# Output of a DFT surrogate for known or invented materials (not first-principles results)

With ML-r2SCAN on a learned potential's paths, we obtain for Ga_i diffusion in cubic Ga4W [#229] (path: the easiest) an activation barrier for hopping of 0.56 eV.
Calculations on MoS2 monolayer in contact with CoSi2(111) with ML-r2SCAN+rVV10 yield an unrelaxed work of separation W_sep of 0.37 J/m².
With ML-r2SCAN+rVV10, we obtain for monoclinic yttrium disulfide [#12] a Tr(κ_L)/3 of the isotopically pure material at 300 K (BTE, r2SCAN functional) of 8.4 W/m-K.
With ML-r2SCAN+rVV10, we obtain for Pt(111) in contact with Al-terminated V2AlC(0001) (211 MAX structure) (remark: this method failed a lab check) a reversible work per unit area to separate the interface into two free surfaces of 4.81 J/m².